Properties predicted by machine learning for materials that may not exist (not calculations):

[ML-r²SCAN] Ca2NiGe3 in Cm: Im(ε) at 633 nm = 18.3
[ML-r²SCAN] Mg4Ta2Ag2Pd4Pt7 in Pnma: Im(ε) at 633 nm = 26.9
[ML-r²SCAN] Co4GaSb2Y2Zr6 in P-6m2: Im(ε) at 633 nm = 19.9
[ML-r²SCAN] Al2DyOs2 in I4/mmm: Im(ε) at 633 nm = 20.4
[ML-r²SCAN] Pd9Y2Zr in P4/mmm: Im(ε) at 633 nm = 26.7
[ML-r²SCAN] CaNiRhY in F-43m: Im(ε) at 633 nm = 11.0
[ML-r²SCAN] HfPd2Y2 in P2/m: Im(ε) at 633 nm = 17.2
[ML-r²SCAN] Rh6Mg2Al in P-1: Im(ε) at 633 nm = 29.6
[ML-r2SCAN+rVV10] Ga2SeTe in I4_1/amd: Im(ε) at 633 nm = 7.1
[ML-r²SCAN] HfIr2Ru in P4/mmm: Im(ε) at 633 nm = 20.7
[ML-r²SCAN] La4MgSn12 in Im-3m: Im(ε) at 633 nm = 22.7
[ML-r2SCAN+rVV10] Ca5NiTe5Ti in P4/mmm: Im(ε) at 633 nm = 2.9
[ML-r²SCAN] AlNi6Zr in R-3m: Im(ε) at 633 nm = 26.5
[ML-r²SCAN] NPdY2 in Cmcm: Im(ε) at 633 nm = 13.3
[ML-r²SCAN] B2TiZr2 in Immm: Im(ε) at 633 nm = 18.5
[ML-r²SCAN] Co8P2Pt in Immm: Im(ε) at 633 nm = 24.5
[ML-r²SCAN] BaIn2Mg4 in P4_2/mnm: Im(ε) at 633 nm = 21.8
[ML-r²SCAN] Mg10In2Ga3Ag5Au5 in R3m: Im(ε) at 633 nm = 11.2
[ML-r²SCAN] BiPdTb in Pnma: Im(ε) at 633 nm = 19.2
[ML-r²SCAN] MgFeAu4 in C2/m: Im(ε) at 633 nm = 16.5
[ML-r2SCAN+rVV10] Ag2AlPdSr2 in P-6m2: Im(ε) at 633 nm = 9.6
[ML-r²SCAN] Ga2GeRh3Tc in Immm: Im(ε) at 633 nm = 22.2
[ML-r²SCAN] BGe3O in Cmcm: Im(ε) at 633 nm = 11.0
[ML-r²SCAN] Ag3Zn2Sn2 in P4/m: Im(ε) at 633 nm = 22.0
[ML-r²SCAN] CaCu2Mg2Sn2 in R-3m: Im(ε) at 633 nm = 18.9
[ML-r²SCAN] Zn4NiMn in C2/c: Im(ε) at 633 nm = 24.5
[ML-r²SCAN] AlCr2GeSe2Te4 in P4/mmm: Im(ε) at 633 nm = 9.8
[ML-r²SCAN] Al3MgNi4Sc2 in P-42m: Im(ε) at 633 nm = 15.5
[ML-r²SCAN] C3Hf2Nb4P3 in C2/c: Im(ε) at 633 nm = 19.3
[ML-r²SCAN] AlHfMn8Zr2 in Cm: Im(ε) at 633 nm = 25.6
[ML-r²SCAN] AsIr in P6_3/mmc: Im(ε) at 633 nm = 17.7
[ML-r²SCAN] CoPtIn2 in Fm-3m: Im(ε) at 633 nm = 18.6